Machine-learning estimates, not calculations

## beta-SiC, C_Si-Ni_i pair
surrogate HSE06 results
binding energy evaluated at the conduction band's bottom: 0.91 eV

## wurtzite GaN, interstitial H in the -1 charge state
ML-predicted HSE06 results
migration enthalpy: 1.62 eV

## diamond cubic Si, interstitial F adjacent to an extra Na atom between lattice sites
ML-HSE06 results
binding energy (positive if they attract) (between neutral defects): 1.5 eV

## HfZrO4 (Pc), Be_Hf-Ti_Hf complex, an ordered alloy
ML-estimated HSE06 results
charge-conserving binding energy for Be_Hf(-1) + Ti_Hf(0) → Be_Hf–Ti_Hf(-1): 0.29 eV

## monoclinic Ga2O3, Mn_Ga substitutional defect adjacent to Si at a site normally held by Ga
surrogate HSE06 results
remark: shallow levels aren't counted
transition level below conduction band (+1/0): 1.82 eV

## monoclinic HfO2 (P21/c), 1NN complex of interstitial F with a single C interstitial
ML-predicted HSE06 results
remark: shallow levels aren't counted
+1/0 charge-state transition energy above the VBM: 3.25 eV

## monoclinic ZrO2, Si_O substitutional defect in the first coordination shell of Sr occupying one Zr site
ML-estimated HSE06 results
remark: shallow levels aren't counted
(+2/0) level measured from the valence band maximum: 3.22 eV

## zinc-blende ZnTe, Al atom occupying a Zn site paired with a Mn interstitial
ML-HSE06 results
defect-pair binding energy for Al_Zn(+1) + Mn_i(-1) → Al_Zn–Mn_i(0): 0.56 eV

## Cu2O (Pn-3m), O monovacancy in the first coordination shell of the P_O substitutional defect
surrogate HSE06 results
remark: shallow levels aren't counted
transition level for 0/-1 relative to the VBM: 0.73 eV

## zinc-blende InP, complex of a Ti_In substitution and interstitial F
ML-predicted HSE06 results
pair binding energy for a Fermi level at the valence band's top: 0.07 eV

## zinc-blende GaP, As on P's site next to N on P's site
ML-estimated HSE06 results
binding energy of the complex formed via As_P(0) + N_P(0) → As_P–N_P(0): 0.07 eV

## CuAu-I ordered InGaAs2 (P-4m2), B_Ga-S_As complex, an ordered alloy
estimated HSE06 results
binding energy for all-neutral constituents: -0.25 eV